Machine-learning estimates, not calculations

Cmcm ZrSi(010)/P1̄ Nb₂Se₉(001) interface
functional: ML-estimated r²SCAN+rVV10
remark: this method failed a lab check: work of separation
work of separation: 0.91 J m-2